Calculated results with some random noise added

When La in place of one Hf atom next to a H interstitial in ferroelectric orthorhombic HfO2 is calculated with approximate HSE06, the energy lowering upon pairing, La_Hf(-1) + H_i(-1) → La_Hf–H_i(-2) is 0.73 eV.